Machine-learning estimates, not calculations

cubic thorium mononitride (100)/delafossite PtCoO$_{2}$(0001) was studied in surrogate r2SCAN+rVV10, where its W$_{sep}$ equals 5.3 J/m².